Approximate values: calculated results with some random noise added.

For a system consisting of a complex of S substituting for N and a N vacancy (S(N)–V(N)) in AlN (aluminum nitride) (remark: S_N–v_N(+4) may not be converged), the approximate r2SCAN E_b (> 0 is attractive) for S(N)^{+1} + V(N)^{+3} ⇌ (S(N)–V(N))^{+4} is -0.8 eV.
We report the approximate PBE0 E_b (> 0 is attractive) for La(Zr)^{+1} + Y(Zr)^{0} ⇌ (La(Zr)–Y(Zr))^{+1} for a complex of La substituting for Zr and Y substituting for Zr (La(Zr)–Y(Zr)) in ordered Hf0.5Zr0.5O2 (Pc, monoclinic, compositionally ordered alloy) (remark: the host may rearrange around La_Zr–Y_Zr(+1); the host may rearrange around La_Zr(+1)) as 0.89 eV.
For reference, the approximate HSE06 E_b (> 0 is attractive) for E_F at the VBM for Cd on In's site next to a vacancy of P in zinc-blende InP (F-43m) is 1.37 eV.
Note on a complex of In substituting for Hf and Si substituting for Hf (In(Hf)–Si(Hf)) in monoclinic hafnium oxide: E_b (> 0 is attractive) for In(Hf)^{-1} + Si(Hf)^{+1} ⇌ (In(Hf)–Si(Hf))^{0} with approximate HSE06 is about 1.02 eV.
The E_b (> 0 is attractive) for N(O)^{+1} + N(O)^{+1} ⇌ (N(O)–N(O))^{+2} that approximate PBE0 assigns to a complex of N on the O site and N on the O site (N(O)–N(O)) in sinoite (disilicon dinitride oxide) is about 2.2 eV.
Property: E_b (> 0 is attractive) for E_F at the VBM; system: Te on As's site next to interstitial H in zinc-blende GaAs (F-43m); approximate HSE06 value: about -0.6 eV.
Note on a complex of Mg substituting for Hf and N substituting for O (Mg(Hf)–N(O)) in monoclinic hafnium oxide (remark: the host may rearrange around N_O(+3)): E_b (> 0 is attractive) for Mg(Hf)^{-2} + N(O)^{+3} ⇌ (Mg(Hf)–N(O))^{+1} with approximate r2SCAN is about 2.25 eV.
Our approximate PBE0 estimate of the E_b (> 0 is attractive) for In(Hf)^{-1} + Si(Hf)^{0} ⇌ (In(Hf)–Si(Hf))^{-1} for a complex of In substituting for Hf and Si substituting for Hf (In(Hf)–Si(Hf)) in monoclinic hafnium oxide (P21/c, monoclinic) is about 0.49 eV.
Using approximate r2SCAN, we find that the E_b (> 0 is attractive) for N(O)^{+3} + Si(Hf)^{+1} ⇌ (N(O)–Si(Hf))^{+4} for a complex of N substituting for O and Si substituting for Hf (N(O)–Si(Hf)) in HfO2 (hafnium oxide) (Pca21, orthorhombic) (remark: N_O–Si_Hf(+4) has rearranged away from the named sites) is 3.0 eV.
Approximate PBE0 puts the E_b (> 0 is attractive) for Ga(Al)^{0} + Hf(Al)^{-1} ⇌ (Ga(Al)–Hf(Al))^{-1} for a complex of Ga substituting for Al and Hf substituting for Al (Ga(Al)–Hf(Al)) in alpha-alumina (R-3c, rhombohedral) at 1.75 eV.
Based on approximate HSE06, the E_b (> 0 is attractive) for Ga(Cd)^{+1} + H(i)^{-1} ⇌ (Ga(Cd)–H(i))^{0} for a complex of Ga substituting for Cd and a H interstitial (Ga(Cd)–H(i)) in CdTe (cadmium telluride) is estimated at 0.82 eV.
Within approximate r2SCAN, the E_b (> 0 is attractive) for Li(Ga)^{0} + V(N)^{+1} ⇌ (Li(Ga)–V(N))^{+1} for a complex of Li substituting for Ga and a N vacancy (Li(Ga)–V(N)) in GaN (gallium nitride) comes to 2.08 eV.
